Machine-learning estimates, not calculations

wurtzite AlN (P63mc), nearest-neighbor pair of a Nb atom occupying an Al site and a Fe_Al substitution by estimated HSE06 -> binding energy for Fe_Al(-1) + Nb_Al(-1) → Fe_Al–Nb_Al(-2) 0.31 eV